Q: What does ML-r2SCAN meta-GGA give for a neutral Pu vacancy in PuTa2Ru3 (P4/mmm) (Pu-rich)?
A: The formation energy before geometry optimization is 2.80 eV.

Task: estimate the ML-r2SCAN meta-GGA result for V_{Te}⁰ in Ba2CaTeO6 (#9) (Te-rich chemical potentials).
Answer: formation energy before geometry optimization 14.5 eV